Estimated by a model fitted to DFT

1. monoclinic MgV2O6(001) covered by cubic BAs(110): estimated r²SCAN+rVV10 separation work 1.3 J/m^2
2. half-Heusler HoNiSb(110) covered by tetragonal HgCdTe2(100) [zincblende (110)]: estimated r²SCAN+rVV10 separation work 1.5 J/m^2
3. orthorhombic Sr3GeO(010) covered by ferroelectric orthorhombic HfO2(100): estimated r²SCAN+rVV10 separation work 1.8 J/m^2
4. Pt(001) on a β-gallia-structured Ga2O3(010) substrate: estimated r²SCAN+rVV10 (remark: this method failed a lab check: a work of adhesion's change between two substrates) ideal work of separation (W_sep) 2 J/m^2
5. cubic RbCl(110) covered by C15 ScNi2(110): estimated r²SCAN+rVV10 (remark: this method failed a lab check: work of separation) separation work 0.8 J/m^2
6. orthorhombic Sr2PdO3(001) covered by cubic SiGe(110): estimated r²SCAN+rVV10 separation work 0.6 J/m^2
7. hexagonal Ti2AlC(0001) covered by fcc Pt(111): estimated r²SCAN+rVV10 separation work 6.1 J/m^2
8. cubic RbBr(100) covered by cubic YN(100): estimated r²SCAN+rVV10 separation work 0.3 J/m^2